Surrogate-model predictions

cubic SrTl(111) on top of fcc Cu(100)
functional: ML-predicted r2SCAN+rVV10
work of separation (WoS): 1.93 J m-2

hexagonal Ru(10-10) on top of orthorhombic SrCaSi(001)
functional: ML-predicted r2SCAN+rVV10
remark: this method failed a lab check: work of separation
work of separation (WoS): 2.88 J m-2